Approximate values from a learned model for materials that may not exist (not simulated directly)

At the ML-r2SCAN level, monoclinic MgCdSn2As4 (C2/m) shows an isotropic average of the lattice thermal conductivity tensor at room temperature without isotopic disorder (phonon Boltzmann equation, r2SCAN meta-GGA) of 5.2 W/(m·K). At the ML-r2SCAN+rVV10 with HSE06 band edges level, Al5C3N (0001) covered by Ta (110) (remark: this method failed a lab check) shows an n-type Schottky barrier of 0.51 eV. At the ML-r2SCAN level, Ge4Sb6As3P2Au5 (Pmmm) shows an intraband plasma frequency of 4.64 eV. At the ML-r2SCAN level, a neutral Co vacancy defect (Vac_{Co}) in tetragonal Na5CoO2S (P4/mmm) (Co-rich) shows a formation energy E_f of 1.34 eV. According to ML-r2SCAN, triclinic Hf6Zr2Nb2Co3Os (P1) has a heat of formation of -0.22 eV per atom. According to ML-HSE06 with spin–orbit coupling, an AlSb0.75P0.25/Ga0.4375Al0.5625Sb heterostructure, strained to InP (001) (remark: this method failed a lab check) has a VBM of AlP0.25Sb0.75 relative to Al0.5625Ga0.4375Sb of -0.48 eV. According to ML-r2SCAN, an amorphous SiO2/HfO2 stack with an oxide layer whose cations are 75% dysprosium and 25% indium (remark: a learned potential made the glass; this method failed a lab check; the HfO2 is largely crystalline) has a threshold voltage shift ΔVth of -0.316 V. At the ML-r2SCAN level, trigonal SrGeIrO6 (P312) shows a bulk modulus B of 112 GPa.